Surrogate-model predictions

| compound | functional | remark | work of interfacial separation [J m-2] |
|---|---|---|---|
| copper aluminum disulfide (110) with a copper zinc germanium sulfide (110) overlayer | estimated r²SCAN+rVV10 | - | 0.91 |
| palladium(111) with a palladium ditelluride (0001) overlayer | estimated r²SCAN+rVV10 | - | 2.39 |
| barium fluoride (111) with a titanium aluminide (001) overlayer | estimated r²SCAN+rVV10 | this method failed a lab check: work of separation | 0.74 |
| terbium nitride (100) with a barium hexafluorogermanate (01-12) overlayer | estimated r²SCAN+rVV10 | - | 0.87 |
| Pm-3n Mo3Ga(100) on Fm-3m HoS(100) | estimated r²SCAN+rVV10 | - | 2.11 |
| LaAsTe(101) with a tantalum monoboride (001) overlayer | estimated r²SCAN+rVV10 | this method failed a lab check: work of separation | 1.55 |
| tantalum hemicarbide (10-10) with a scandium monogermanide (001) overlayer | estimated r²SCAN+rVV10 | - | 3.54 |
| lutetium(10-10) with a nickel monoaluminide (110) overlayer | estimated r²SCAN+rVV10 | - | 3.08 |
| YZn(100) with a ditungsten carbide (101) overlayer | estimated r²SCAN+rVV10 | - | 3.96 |
| Cmcm HfGe2(010) on Pa-3 PtAs2(100) | estimated r²SCAN+rVV10 | this method failed a lab check: work of separation | 2.33 |
| potassium aurate (010) with a CdZnTe2(112) [zincblende (110)] overlayer | estimated r²SCAN+rVV10 | - | 0.26 |
| Ag3Sn(001) with an ytterbium disilicide (10-11) overlayer | estimated r²SCAN+rVV10 | - | 1.36 |